According to ML-r²SCAN+rVV10, a film of trigonal Co$_2$AlSi$_2$(0001) on cubic PtSn$_2$(111) has a contact potential of 0.78 eV. At the ML-r²SCAN+rVV10 level, a film of cubic ScAl$_3$(110) on TiSi$_2$(021) [Cmcm] shows a contact potential of -1.15 eV. According to ML-r²SCAN+rVV10, a film of hexagonal Sc$_5$Si$_3$(0001) on C15 LuIr$_2$(110) has a contact potential of -1.66 eV. According to ML-r²SCAN+rVV10, a film of cubic ScPd$_3$(110) on fcc Au(111) has a contact potential of -0.87 eV. According to ML-r²SCAN+rVV10, a film of FeB-type ZrGe(110) on hexagonal WB$_2$(0001) has a contact potential of -1.06 eV. According to ML-r²SCAN+rVV10, a film of CsCl-type HoHg(110) on rhombohedral Ni$_3$Se$_2$(10$\bar{1}$1) has a contact potential of -0.92 eV. At the ML-r²SCAN+rVV10 level, a film of orthorhombic Ir$_3$Si$_4$(100) on cubic NiAl(110) shows a contact potential of -0.25 eV. At the ML-r²SCAN+rVV10 level, a film of body-centered tetragonal In(001) on trigonal Ti$_2$O(01$\bar{1}$1) shows a contact potential of 0.45 eV. According to ML-r²SCAN+rVV10, a film of hexagonal TaSi$_2$(10$\bar{1}$1) on cubic TaN(100) has a contact potential of 1.60 eV. According to ML-r²SCAN+rVV10, a film of hexagonal Ti$_2$AlC(0001) on delafossite PtCoO$_2$(01$\bar{1}$2) has a contact potential of -0.25 eV. According to ML-r²SCAN+rVV10, Im-3m Li(100) on Fd-3m LaNi2(111) has a contact potential of -0.29 eV. At the ML-r²SCAN+rVV10 level, a film of bcc Nb(111) on η′-Cu$_6$Sn$_5$(110) shows a contact potential of -0.70 eV. At the ML-r²SCAN+rVV10 level, a film of fcc Pd(111) on fcc Co(111) shows a contact potential of 0.10 eV. According to ML-r²SCAN+rVV10, a film of rhombohedral PdCoO$_2$(0001) on MAX-phase V$_2$GaC(0001) has a contact potential of -0.12 eV. According to ML-r²SCAN+rVV10, Fm-3m Cu(111) on Pmmn CuTe(001) has a contact potential of 0.30 eV. At the ML-r²SCAN+rVV10 level, a film of orthorhombic CaAg(010) on tetragonal PdHg(101) shows a contact potential of -1.95 eV.